A fitted model's guesses for possibly hypothetical materials (not simulated directly)

crystal	symmetry	method	result
Cd2F6Hg	No. 174	ML-HSE06	high-frequency dielectric constant 2.9
CuHgO4V	No. 5	ML-HSE06	high-frequency dielectric constant 4.9
Cl2Cu3H6S6Zn	No. 166	ML-r²SCAN and HSE06	high-frequency dielectric constant 4.4
F6InKLi2	No. 1	ML-r2SCAN	clamped-ion permittivity ε∞ computed with the r2SCAN functional 2.0
BCaO4Sc	No. 62	ML-r2SCAN	clamped-ion permittivity ε∞ computed with the r2SCAN functional 3.4
K4Ba3V2GeSe10	P1	ML-HSEsol	high-frequency dielectric constant 4.7
Ga3N16P7Ra2	No. 5	ML-r2SCAN	clamped-ion permittivity ε∞ computed with the r2SCAN functional 4.4
CrNaNpO6Tb	No. 4	ML-HSE06, on the structure from r²SCAN+U	high-frequency dielectric constant 4.5
BiNdPd	No. 216	ML-r²SCAN and r²SCAN+rVV10	high-frequency dielectric constant 19
AgCuS	No. 62	ML-r2SCAN	high-frequency dielectric constant 10
In3MoS6	No. 146	ML-PBEsol+U	high-frequency dielectric constant 10
C3H5KN4O3S	No. 14	ML-HSE06	high-frequency dielectric constant 2.5
ErNaSe2	No. 166	ML-HSE06	high-frequency dielectric constant 5.3
Ca3Hf3O8S4Sr3	No. 12	ML-r²SCAN and r²SCAN+rVV10	high-frequency dielectric constant 4.4
Cu4La4O4S3Se	No. 2	ML-HSE06	high-frequency dielectric constant 6.1
CaFe2Se4	No. 87	ML-HSE06	high-frequency dielectric constant 7.7
Be4N4Si	No. 51	ML-r²SCANh	high-frequency dielectric constant 4.3
CaGa2H8	No. 70	ML-HSE06	high-frequency dielectric constant 3.2
Ga2InSb3	No. 9	ML-r2SCAN	clamped-ion permittivity ε∞ computed with the r2SCAN functional 16
Hf4O16Pb7Sr	No. 5	ML-HSE06, on the structure from r²SCAN	electronic contribution to the relative permittivity at the HSE06 level 5.1
BiKNbO6Rb	No. 7	ML-r2SCAN	high-frequency dielectric constant 5.5
CaCl6Mg2	No. 162	ML-r²SCAN and HSE06	high-frequency dielectric constant 2.7
InNb2Ni2Sb	No. 122	ML-HSE06	high-frequency dielectric constant 23
CsMgNbO6Ti	No. 146	ML-r²SCANh	high-frequency dielectric constant 3.6